# Learned estimates of DFT results

Task: estimate the ML-r2SCAN result for YNbO$_4$ in C2/c.
Answer: vibrational Helmholtz free energy at 50 K 68.3 meV per atom

Task: estimate the ML-r2SCAN result for Mg14Ge14As9P22 in Pbam.
Answer: vibrational Helmholtz free energy at 50 K 42.1 meV per atom

Task: estimate the ML-r2SCAN result for NaScSCl$_2$ in P2$_1$2$_1$2$_1$.
Answer: vibrational Helmholtz free energy at 50 K 32.9 meV per atom

Q: What does ML-r2SCAN give for ordered BaTe$_{0.2}$S$_{0.8}$ in R-3m?
A: The vibrational Helmholtz free energy at 50 K is 21.2 meV per atom.

Task: estimate the ML-r²SCAN+rVV10 result for BiO$_2$ in P-1.
Answer: vibrational Helmholtz free energy at 50 K 54.0 meV per atom

Q: What does ML-r²SCAN+U give for SMnSi$_2$O$_6$ in C2/c?
A: The vibrational Helmholtz free energy at 50 K is 91.0 meV per atom.

Task: estimate the ML-r²SCAN+U result for CoYb$_2$IrO$_8$ in Cmmm.
Answer: vibrational Helmholtz free energy at 50 K 62.0 meV per atom

Task: estimate the ML-r2SCAN result for ScBPdF$_8$ in P-1.
Answer: vibrational Helmholtz free energy at 50 K 65.7 meV per atom